Compound, Space group, System, Method, Remark, Result
"amorphous silicon tantalum magnesium oxide (Ta/(Si+Ta+Mg) = 0.09, Mg/(Si+Ta+Mg) = 0.04)", -, -, ML-r2SCAN meta-GGA, a learned potential made the glass, formation energy -2.92 eV atom⁻¹
C10H12CdO8, C2/c, -, ML-r2SCAN+rVV10, -, modulus of elasticity in shear 9.3 GPa
Os(0001) on LiF(110) (rock salt structure), -, -, ML-r2SCAN+rVV10 with HSE06 band edges, -, n-type SBH 6.29 eV
triclinic K4MgP14, No. 1, P-site Ge, ML-DD-RSH-CAM, further charges may be stable, trap level Et − Ev (−/0) 1.08 eV
trigonal MgVSiC, No. 164, -, ML-r2SCAN meta-GGA, -, modulus of elasticity in shear 88 GPa
a-Nb0.6Al0.4O2.1/Si stack, -, -, ML-r2SCAN with hybrid band edges, a learned potential made the glass; this method failed a lab check, ΔEc (Nb0.6Al0.4O2.1 relative to Si) 0.40 eV
triclinic Li2Sb2TeO9, No. 2, -, ML-HSE06 hybrid DFT, -, high-frequency dielectric constant 3.53
hexagonal In3CoAlS7, No. 173, "neutral vacant S site, S-rich", ML-r2SCAN meta-GGA, -, defect formation energy 1.89 eV
RhPb2 on InGaAs2(001), -, -, ML-r2SCAN meta-GGA, -, interfacial energy σ 0.54 J/m^2
cubic TlPt3O4, No. 225, "single Pt ↔ O site swap, charge: 0", ML-r2SCAN meta-GGA, -, site-exchange energy for two neighboring atoms 4.60 eV
K2PtCl6 (110) on a HfS3 (001) substrate, -, -, ML-r2SCAN+rVV10 with HSE06 band edges, -, valence band lineup (K2PtCl6 measured from HfS3) -1.39 eV
rhombohedral manganous sulfite, No. 148, at 300 K, ML-r2SCAN+U, -, lattice thermal conductivity without isotope scattering 2.40 W/mK